Properties predicted by machine learning.

ML-r2SCAN+rVV10 with HSE06 band edges run on SrTa₂O₆(100)/AlAs(110) junction finished: valence band offset ΔEv (positive if lower in AlAs) = -4.46 eV
ML-r2SCAN+rVV10 run on two-layer Nb₃TeI₇ slab (remark: this method failed a lab check) finished: work of separation = 0.259 J/m²
ML-r2SCAN run on ZrNi/In₂AsP(110) contact finished: areal energy density of the interface = -0.43 J/m²
ML-r2SCAN+U run on Ba₂BiGaO₅ [Pbcm] finished: effective hole mass = 4.5 m_e
ML-r2SCAN+rVV10 run on AgHg₂BSe₄(001) surface [I4̄2m] finished: surface energy γ = 0.33 J/m²
ML-r2SCAN run on Zn₂Fe₄CuPb₃O₁₅ [Pmm2], neutral oxygen vacancy, μ_O at the O-rich limit finished: formation energy = 1.53 eV
ML-r2SCAN+rVV10 run on non-crystalline TiHfOx (Ti:Hf = 67:33) (remark: a learned potential made the glass) finished: tensile modulus = 132 GPa
ML-HSE06 with spin–orbit coupling run on GaAs/In₀.₀₆₂₅Ga₀.₉₃₇₅As₀.₁₈₇₅P₀.₈₁₂₅ heterojunction on a (001) Al₀.₀₆₂₅Ga₀.₉₃₇₅As substrate (remark: this method failed a lab check) finished: conduction band offset ΔEc (positive if lower in GaAs) = 0.16 eV
ML-r2SCAN+rVV10 with HSE06 band edges run on TiSi₂(021) [Cmcm] on top of Sr₂Ge(001) (remark: this method failed a lab check) finished: Schottky barrier Φn = 0.41 eV
ML-r2SCAN+rVV10 run on WN(101̄0)/BP(110) interface (remark: this method failed a lab check) finished: work of separation = 1.46 J/m²
ML-r2SCAN run on KLiBaH₄ [Cmcm] finished: bulk elastic modulus = 23.5 GPa
ML-r2SCAN+rVV10 run on non-crystalline Se₀.₆₂Ge₀.₂₉S₀.₀₉ (remark: a learned potential made the glass) finished: tensile modulus = 14.0 GPa
ML-r2SCAN+D3 run on amorphous Ge35As21Se44 (remark: a learned potential made the glass) finished: predicted Eg (without band tails) = 1.42 eV
ML-r2SCAN with hybrid band edges run on PrNdO₃/InGaSb₂ heterojunction (remark: a learned potential made the glass; this method failed a lab check; 4f levels left out) finished: conduction band offset ΔEc (positive if lower in InGaSb₂) = 2.65 eV
ML-B3LYP run on Tl₂Si₂Se₅ [P3m1] finished: enthalpy of formation = -0.50 eV atom⁻¹
ML-r2SCAN+rVV10 run on C7H12AlLaCl6N2 [P21] finished: enthalpy of formation = -0.72 eV atom⁻¹